# Values estimated by a neural network for possibly hypothetical materials (not calculations)

ML-r2SCAN meta-GGA run on Br6O18PtRb2 (#148) finished: predicted direct-gap volume deformation potential a_V = -0.27 eV
ML-r2SCAN+rVV10 run on Ba2CaS5 (#14) finished: predicted direct-gap volume deformation potential a_V = 0.32 eV
ML-r2SCAN meta-GGA run on AsMo3O10YZn (#159) finished: predicted direct-gap volume deformation potential a_V = 1.64 eV
ML-r2SCAN+rVV10 run on HLuS (#59) finished: predicted direct-gap volume deformation potential a_V = 2.64 eV
ML-r2SCAN+rVV10 run on C5H7ClNO4PZn (#14) finished: predicted direct-gap volume deformation potential a_V = 0.23 eV
ML-r2SCAN+U run on Fe12O29 (#2) finished: predicted direct-gap volume deformation potential a_V = 0.38 eV
ML-r2SCAN meta-GGA run on CuAu2F8 (P21/c) finished: predicted direct-gap volume deformation potential a_V = 1.03 eV
ML-r2SCAN meta-GGA run on BeF6NaY (#11) finished: predicted direct-gap volume deformation potential a_V = -4.87 eV
ML-r2SCAN meta-GGA run on Ca3NbV2BiO12 (C2/c) finished: predicted direct-gap volume deformation potential a_V = 1.87 eV
ML-r2SCAN+U run on CrO8ScW2 (#4) finished: predicted direct-gap volume deformation potential a_V = 0.40 eV
ML-r2SCAN meta-GGA run on BeO2Sr (#34) finished: predicted direct-gap volume deformation potential a_V = -5.12 eV
ML-r2SCAN+rVV10 run on C7F5N3O2 (#2) finished: predicted direct-gap volume deformation potential a_V = 0.77 eV
ML-r2SCAN meta-GGA run on NaC2O3N2H3 (#11) finished: predicted direct-gap volume deformation potential a_V = 1.14 eV
ML-r2SCAN meta-GGA run on Sr3PbAl2Sb2O12 (P-4m2) finished: predicted direct-gap volume deformation potential a_V = -6.68 eV
ML-r2SCAN meta-GGA run on CsHO4Se (#14) finished: predicted direct-gap volume deformation potential a_V = -1.39 eV
ML-r2SCAN+U+rVV10 run on ordered Cs1.5Rb1.5Mn2Cl7 (#139) finished: predicted direct-gap volume deformation potential a_V = 1.20 eV
ML-r2SCAN+U run on F11Mn5O (#1) finished: predicted direct-gap volume deformation potential a_V = 0.37 eV
ML-r2SCAN meta-GGA run on NaCa2ClO6 (P21/c) finished: predicted direct-gap volume deformation potential a_V = -4.94 eV
ML-r2SCAN+rVV10 run on Ba3SbAs (Cmmm) finished: predicted direct-gap volume deformation potential a_V = 0.91 eV
ML-r2SCAN meta-GGA run on Ca3Ga2O12Rh4 (#4) finished: predicted direct-gap volume deformation potential a_V = -1.82 eV
ML-r2SCAN+U run on Rb2LiInF6 (Fm-3m) finished: predicted direct-gap volume deformation potential a_V = -3.57 eV
ML-r2SCAN meta-GGA run on MnSSb (#198) finished: predicted direct-gap volume deformation potential a_V = 1.10 eV
ML-r2SCAN+rVV10 run on ordered LiGe0.5Si0.5S2 (#31) finished: predicted direct-gap volume deformation potential a_V = 1.14 eV
ML-r2SCAN+U+rVV10 run on GaH4Ni(HCO2)Cl2 (#15) finished: predicted direct-gap volume deformation potential a_V = 0.34 eV
ML-r2SCAN meta-GGA run on CuNaSe4W2 (#121) finished: predicted direct-gap volume deformation potential a_V = -0.43 eV
ML-r2SCAN meta-GGA run on Al3Cs2F12K (#166) finished: predicted direct-gap volume deformation potential a_V = -6.53 eV
ML-r2SCAN meta-GGA run on ordered Ba0.5Sr0.5ScF5 (#139) finished: predicted direct-gap volume deformation potential a_V = -3.05 eV
ML-r2SCAN+U run on H3Mn5O14Sc3 (#44) finished: predicted direct-gap volume deformation potential a_V = 0.73 eV
ML-r2SCAN+rVV10 run on K3SrLa3BrCl13 (C2/c) finished: predicted direct-gap volume deformation potential a_V = -0.96 eV
ML-r2SCAN meta-GGA run on ordered K0.75Na0.25Ge (#14) finished: predicted direct-gap volume deformation potential a_V = -0.86 eV
ML-r2SCAN meta-GGA run on Pr2Mn2O3Se2 (I4/mmm) (remark: 4f levels left out) finished: predicted direct-gap volume deformation potential a_V = 3.61 eV